Estimates, from a fitted model

# ML-estimated volume per atom [Å³]; ML-estimated total thermal conductivity [W/(cm K)]
Cs11NaMn4O16 | 22 0.009
CsCr3I3Cl4 | 30 0.008
Cs3CaHSb2O8 | 18.0 0.010
BaCaB5H2S10Cl | 19.9 0.014
Na6Co3C18N14 | 16.5 0.027
Lu6Co2Si | 22 0.016
Na5H13C16OF6 (P1) | 10.8 0.022
CuNd2FeO5 | 12.5 0.031
Rb3Bi2CSe2N2F3 | 24 0.0074
CoPbC4O4F3 | 15.1 0.015
GaP5O14 | 13.0 0.028
LiS4Br6N6O8 (P2_1/c, No. 14) | 19.9 0.014
SrMnAs0.9P0.1F | 19.7 0.040
Tl5Fe3Ag2Bi5S14 | 24 0.0053
Cu2Se5 | 21 0.054
Ba2Na7HfSb2P3 | 27 0.008
Mn0.96Zn0.04C2O2N2 | 13.5 0.036
SrEr2Te4 | 33 0.012
AsP2RuF12 | 15.2 0.011
Sn0.2Ce0.8PF7 | 15.6 0.012
CeS3 | 22 0.020
Ba2CuB2H12O12 | 9.6 0.015
Eu2YTa4SbO16 | 12.7 0.028
YAg2 (Imma, No. 74) | 21 0.50